* RuB2 on GaN(10-10): ML-r2SCAN with HSE06 band edges (remark: this method failed a lab check) Schottky barrier height for electrons 0.63 eV
* MgY/diamond(110) contact: ML-r2SCAN with HSE06 band edges (remark: this method failed a lab check) Schottky barrier height for electrons 4.32 eV
* ZrZn2 on 6H-SiC(000-1): ML-r2SCAN with HSE06 band edges (remark: this method failed a lab check) Schottky barrier height for electrons 1.36 eV
* Pd5B2/Si(111) contact, with interfacial C: ML-r2SCAN with HSE06 band edges (remark: this method failed a lab check) Schottky barrier height for electrons 0.66 eV
* PtGe/O-terminated diamond(001) contact: ML-r2SCAN with HSE06 band edges (remark: this method failed a lab check) Schottky barrier height for electrons 3.10 eV
* ZrNi2Ga/c-BN(110) contact: ML-r2SCAN with HSE06 band edges (remark: this method failed a lab check) Schottky barrier height for electrons 2.83 eV
* Pd3Sn/O-terminated diamond(110) contact: ML-r2SCAN with HSE06 band edges (remark: this method failed a lab check) Schottky barrier height for electrons 3.35 eV
* Nb4N5/6H-SiC(0001) contact: ML-r2SCAN with HSE06 band edges (remark: this method failed a lab check) Schottky barrier height for electrons 1.00 eV
* Tb/GaN(10-10) contact: ML-r2SCAN with HSE06 band edges (remark: this method failed a lab check; 4f levels left out) Schottky barrier height for electrons 0.71 eV
* NbS/AlN(10-10) contact: ML-r2SCAN with HSE06 band edges (remark: this method failed a lab check) Schottky barrier height for electrons 2.52 eV
* Pt2Ge on AlGaN2(0001): ML-r2SCAN with HSE06 band edges (remark: this method failed a lab check) Schottky barrier height for electrons 2.15 eV
* TiIr3 on InAlAs2(001): ML-r2SCAN with HSE06 band edges (remark: this method failed a lab check) Schottky barrier height for electrons 0.63 eV
* Zr2Rh on GaP(001): ML-r2SCAN with HSE06 band edges (remark: this method failed a lab check) Schottky barrier height for electrons 1.00 eV
* Y3Au2/ZnS(110) contact: ML-r2SCAN with HSE06 band edges (remark: this method failed a lab check) Schottky barrier height for electrons 0.87 eV
* ScB12/4H-SiC(0001) contact: ML-r2SCAN with HSE06 band edges (remark: this method failed a lab check) Schottky barrier height for electrons 1.09 eV
* TiAl3 on Cd2SeTe(001): ML-r2SCAN with HSE06 band edges (remark: this method failed a lab check) Schottky barrier height for electrons -0.13 eV
* Ti5Si3 on GaN(0001): ML-r2SCAN with HSE06 band edges (remark: this method failed a lab check) Schottky barrier height for electrons 0.25 eV
* ZrGe/ZnO(0001) contact: ML-r2SCAN with HSE06 band edges (remark: this method failed a lab check) Schottky barrier height for electrons -0.77 eV
* Pd5In3 on BeTe(110): ML-r2SCAN with HSE06 band edges (remark: this method failed a lab check) Schottky barrier height for electrons 1.83 eV
* Pt2Ga3 on AlGaAs2(110): ML-r2SCAN with HSE06 band edges (remark: this method failed a lab check) Schottky barrier height for electrons 1.03 eV
* TaMoN/Si(111) contact, with interfacial S: ML-r2SCAN with HSE06 band edges (remark: this method failed a lab check) Schottky barrier height for electrons 0.45 eV
* SrGe on 3C-SiC(110): ML-r2SCAN with HSE06 band edges (remark: this method failed a lab check) Schottky barrier height for electrons 0.58 eV
* NbB on β-Ga2O3(001): ML-r2SCAN with HSE06 band edges (remark: this method failed a lab check) Schottky barrier height for electrons 0.23 eV
* ErPt3 on InGaP2(001): ML-r2SCAN with HSE06 band edges (remark: this method failed a lab check; 4f levels left out) Schottky barrier height for electrons 0.79 eV
* Gd5Si3/InAs(001) contact: ML-r2SCAN with HSE06 band edges (remark: this method failed a lab check; 4f levels left out) Schottky barrier height for electrons -0.59 eV
* VH2/c-BN(110) contact: ML-r2SCAN with HSE06 band edges (remark: this method failed a lab check) Schottky barrier height for electrons 3.04 eV
* ZrOs/F-terminated diamond(001) contact: ML-r2SCAN with HSE06 band edges (remark: this method failed a lab check) Schottky barrier height for electrons 0.57 eV
* VPt/ZnO(10-10) contact: ML-r2SCAN with HSE06 band edges (remark: this method failed a lab check) Schottky barrier height for electrons -0.13 eV
* LuB2/c-BN(001) contact: ML-r2SCAN with HSE06 band edges (remark: this method failed a lab check) Schottky barrier height for electrons 2.92 eV
* Nb3Ge/AlGaN2(0001) contact: ML-r2SCAN with HSE06 band edges (remark: this method failed a lab check) Schottky barrier height for electrons 1.28 eV
* Nb5Si3 on InP(001): ML-r2SCAN with HSE06 band edges (remark: this method failed a lab check) Schottky barrier height for electrons 0.37 eV
* NbPd3/Cd2SeTe(001) contact: ML-r2SCAN with HSE06 band edges (remark: this method failed a lab check) Schottky barrier height for electrons 0.15 eV